Machine-learning estimates, not calculations

m-ZrO2, indium replacing zirconium neighboring chlorine replacing oxygen by ML-hybrid DFT (HSE06) (remark: shallow levels aren't counted) → (-2/-1) defect level above the top of the valence band 4.99 eV
zinc blende SiC, aluminum replacing silicon neighboring silver replacing carbon by ML-predicted hybrid DFT (HSE06) → complex binding energy (Ag_C⁺¹ + Al_Si⁻¹ → (Ag_C-Al_Si)⁰, > 0 is attractive) 1.25 eV